Rough figures, taken from calculations and perturbed at random

crystal & space group & system & functional & remark & result \\
\hline
Si & - & gold–germanium complex (Au_Si–Ge_Si) & approximate HSE06 & at or just beyond a band edge in HSE06 & transition level above valence band (-1/-2) 1.04 eV \\
monoclinic HfO2 & P21/c, no. 14 & carbon–lithium complex (C_O–Li_i) & approximate HSE06 & C_O–Li_i(+5) may not be converged & transition level above valence band (+5/+1) 2.32 eV \\
GaN & - & calcium–magnesium complex (Ca_Ga–Mg_Ga) & approximate HSE06 & - & transition level above valence band (-1/-2) 1.29 eV \\
corundum Al2O3 & - & cobalt hopping between interstitial positions, q = +3 & approximate r²SCAN & At the highest saddle the closed shell isn't the lowest electronic state; If the spin changes on the way, to 4 unpaired electrons, the barrier in r2SCAN in the smaller cell could be as low as 4.15 eV; If the spin changes on the way, to 2 unpaired electrons, the barrier in r2SCAN could be as low as 3.87 eV; If the spin changes on the way, to 2 unpaired electrons, the barrier in HSE06 could be as low as 3.60 eV & migration barrier (along [0 0 1]) 4.65 eV \\
β-SiC & - & oxygen–oxygen complex (O_C–O_C) & approximate HSE06 & - & binding energy (positive if they attract) (Fermi level at the valence band's top) -1.89 eV \\
rutile GeO2 & - & vacancy–vacancy complex (Vac_O–Vac_O) & approximate HSE06 & v_O–v_O(+4) may not be converged & binding energy (positive if they attract) (Fermi level at the valence band's top) -0.72 eV \\